README: all listed values are machine-learned estimates of what the stated method would give and should not be cited as calculations or measurements. Some random noise has been added.

Next is silica(0001) (quartz structure) coated with molybdenum(110), with an amount of boron equivalent to 0.73 ML at the boundary (remark: not checked against measurements), where estimated r²SCAN puts the work of separation (relaxed separated slabs minus the joined interface, per unit area, with the impurity on its preferred side) at 0.05 J/m^2.
Based on estimated r²SCAN, the separation energy per unit area (after relaxation, impurity kept on the side that minimizes the energy) for indium(101) bonded to scandium diboride (10-11) (aluminium diboride type) with boron at 13.1 atoms per nm² in between (remark: not checked against measurements) is estimated at about 1.3 J/m^2.
Estimated r²SCAN+rVV10 predicts the relaxed work of separation (cost per unit area of detaching the film, with the impurity on the more favourable face) for aluminum(111)/hafnium oxide (001) (tetragonal zirconia structure) with 5.5e14 atoms/cm² of fluorine between film and substrate (remark: this method failed a lab check: a work of adhesion's change between two substrates) to be about 1.7 J/m^2.
The value we adopt for the estimated r²SCAN+rVV10 relaxed separation work of iridium(111) on ruthenium dioxide (101) (rutile type) with sulfur at 1/2 monolayer coverage trapped beneath the film (remark: this method has passed no lab check, and failed one on pairs that react) is 0.58 J/m^2.
